Machine-learning estimates, not calculations

ML-estimated r2SCAN+rVV10 predicts that a film of cubic Ag(110) on cubic Cu(100) has a work of separation W_sep of 2.39 J/m^2.